Task: estimate the ML-r2SCAN result for Zr3TaSe8 (0001) (space group R-3m).
Answer: γ_surf 0.05 J m⁻²

Task: estimate the ML-r2SCAN+rVV10 result for Li3GdCl6 (33-1) (space group C2).
Answer: γ_surf 0.31 J m⁻²

Task: estimate the ML-r2SCAN result for Sc2AsO2 (301) (space group I4/mmm).
Answer: γ_surf 0.89 J m⁻²

Task: estimate the ML-r2SCAN result for the (11-1) surface plane of NbS(PS4) (space group Cc).
Answer: γ_surf 0.11 J m⁻²

Task: estimate the ML-r2SCAN+rVV10 result for TlTbZnTe3 (001) (space group Cmcm).
Answer: γ_surf 0.38 J m⁻²

Task: estimate the ML-r2SCAN result for TaSe4 (100) (space group P4/mcc).
Answer: γ_surf 0.13 J m⁻²

Task: estimate the ML-r2SCAN+rVV10 result for LaSbS3 (120) (space group Pnma).
Answer: γ_surf 0.54 J m⁻²

Task: estimate the ML-PBEsol result for the (010) surface of In8O11 (space group Cc).
Answer: γ_surf 0.90 J m⁻²

Q: What does ML-r2SCAN+rVV10 give for CdAlON (110) (space group Pmc2_1)?
A: The γ_surf is 1.70 J m⁻².

Q: What does ML-r2SCAN give for the (100) surface of CaSm2Nb2Al2Ge4 (space group P4/nmm)?
A: The γ_surf is 1.31 J m⁻².

Q: What does ML-r2SCAN+U give for the (100) surface of Cu5O8 (space group C2/m)?
A: The γ_surf is 0.33 J m⁻².

Q: What does ML-r2SCAN give for Fe5Pt (010) (space group Cmmm)?
A: The γ_surf is 2.36 J m⁻².

Task: estimate the ML-r2SCAN result for TaCo2Cu (111) (space group I4/mmm).
Answer: γ_surf 2.71 J m⁻²

Task: estimate the ML-r2SCAN result for the (121) surface of Ti4Mg (space group I4/m).
Answer: γ_surf 1.71 J m⁻²

Q: What does ML-r2SCAN give for Sr12Cu6In (110) (space group Im-3)?
A: The γ_surf is 0.51 J m⁻².

Task: estimate the ML-r2SCAN result for V3Fe5Zn2 (112) (space group I4/mmm).
Answer: γ_surf 2.34 J m⁻²

Task: estimate the ML-PBEsol result for Ba9Ta6Zn4O28 (001) (space group P1).
Answer: γ_surf 0.91 J m⁻²

Q: What does ML-r2SCAN+rVV10 give for Cs5RbPtSe2 (110) (space group Pm)?
A: The γ_surf is 0.28 J m⁻².

Q: What does ML-r2SCAN+rVV10 give for Ti3O (10-13) (space group P-31c)?
A: The γ_surf is 2.35 J m⁻².

Q: What does ML-r2SCAN give for CdGaAlSiSb4 (123) (space group I-4)?
A: The γ_surf is 0.59 J m⁻².

Q: What does ML-r2SCAN give for Ca2LaIn6GaN3 (110) (space group F-43m)?
A: The γ_surf is 0.57 J m⁻².

Task: estimate the ML-r2SCAN+rVV10 result for La4BiAs2Se (001) (space group Pbca).
Answer: γ_surf 0.89 J m⁻²

Q: What does ML-PBEsol give for Gd5Pb3Ge (0001) (space group P6_3/mcm)?
A: The γ_surf is 1.04 J m⁻².

Q: What does ML-r2SCAN give for SiB4S4 (210) (space group I-4)?
A: The γ_surf is 0.86 J m⁻².